Machine-learning estimates, not calculations

- rhombohedral Ni3Se2 (11-20) grown on hexagonal ZrTe (10-11): ML-predicted r²SCAN+rVV10 work of separation 2.95 J/m²
- tetragonal CrO2 (101) grown on hexagonal SrPd5 (10-10): ML-predicted r²SCAN+rVV10 work of separation 2.26 J/m²
- P-4m2 AlInP2(100) [zincblende (110)] on P21/c Ca3WO6(010): ML-predicted r²SCAN+rVV10 work of separation 1.87 J/m²
- trigonal SnSe2 (0001) grown on tetragonal PbTiO3 (100): ML-predicted r²SCAN+rVV10 work of separation 0.4 J/m²
- cubic HoRh (110) grown on tetragonal SnO2 (110): ML-predicted r²SCAN+rVV10 (remark: this method failed a lab check: work of separation) work of separation 2.9 J/m²
- cubic LaRu2 (111) grown on cubic LaSb (100): ML-predicted r²SCAN+rVV10 work of separation 1.5 J/m²
- hexagonal YSi2 (11-20) grown on monoclinic As2Te3 (001): ML-predicted r²SCAN+rVV10 (remark: this method failed a lab check: work of separation) work of separation 0.84 J/m²
- Be(0001) on N-ended TaN(0001) (tungsten carbide structure): ML-predicted r²SCAN+rVV10 (remark: this method has passed no lab check, and failed one on pairs that react) work of separation 4.31 J/m²
- cubic HfW2 (100) grown on tetragonal MgAs4 (100): ML-predicted r²SCAN+rVV10 (remark: this method failed a lab check: work of separation) work of separation 3.71 J/m²
- cubic Si (100) grown on orthorhombic SrBi2Ta2O9 (100): ML-predicted r²SCAN+rVV10 work of separation 2.62 J/m²
- hexagonal Ta4AlC3 (0001) grown on cubic HoRh (111): ML-predicted r²SCAN+rVV10 work of separation 4.08 J/m²
- hexagonal Sc5Ge3 (0001) grown on cubic Si (111): ML-predicted r²SCAN+rVV10 (remark: this method failed a lab check: work of separation) work of separation 2.87 J/m²
- orthorhombic ZrGe (010) grown on cubic ScB12 (110): ML-predicted r²SCAN+rVV10 work of separation 3.29 J/m²
- P21/m ZrTe3(001) on I4/mmm Ba2PbO4(001): ML-predicted r²SCAN+rVV10 (remark: this method failed a lab check: work of separation) work of separation 0.36 J/m²
- orthorhombic V2C (110) grown on tetragonal TiGa3 (112): ML-predicted r²SCAN+rVV10 work of separation 3.87 J/m²
- K (110)/molybdenum disilicide-structured WSi2 (101) interface: ML-predicted r²SCAN+rVV10 (remark: this method has passed no lab check, and failed one on pairs that react) work of separation 1.29 J/m²
- Pd(001) on Bi2O3(010) (bismite structure): ML-predicted r²SCAN+rVV10 (remark: this method failed a lab check: a work of adhesion's change between two substrates) work of separation 1.11 J/m²
- orthorhombic Co2Si (100) grown on tetragonal In (110): ML-predicted r²SCAN+rVV10 work of separation 3 J/m²
- Im-3m Li(100) on Fm-3m SrF2(111): ML-predicted r²SCAN+rVV10 (remark: this method failed a lab check: work of separation) work of separation 0.61 J/m²
- hexagonal CrSi2 (10-10) grown on orthorhombic BaCu2Se2 (001): ML-predicted r²SCAN+rVV10 work of separation 2.68 J/m²
- orthorhombic Cu3Sn (021) grown on hexagonal Nb2GaC (0001): ML-predicted r²SCAN+rVV10 work of separation 3.77 J/m²
- SnSe (010) (Cmcm) grown on orthorhombic Ba2ZnAs2 (010): ML-predicted r²SCAN+rVV10 work of separation 0.65 J/m²
- P6/mmm AlB2(10-12) on P-62m Pt2Ge(10-11): ML-predicted r²SCAN+rVV10 work of separation 3.86 J/m²
- cubic Cu (111) grown on orthorhombic TaNi3 (001): ML-predicted r²SCAN+rVV10 work of separation 4.15 J/m²